Estimated by a model fitted to DFT

HfO2 (Pca21), In at a site normally held by Hf as a nearest neighbour of a single Sn atom replacing Hf | estimated HSE06 | fixed-charge binding energy for In_Hf(-1) + Sn_Hf(-2) → In_Hf–Sn_Hf(-3) -0.12 eV